Predictions of a model fitted to DFT for materials that may not exist:

ML-DFT (r2SCAN) run on Ba3 Ca8 Ni1 Rh12 Sn4 Sr4 (R-3m, No. 166) finished: v_t = 1.97 km/s
ML-r2SCAN+rVV10 run on Co1 Ga2 Se4 (P-3m1, No. 164) finished: v_t = 1.97 km/s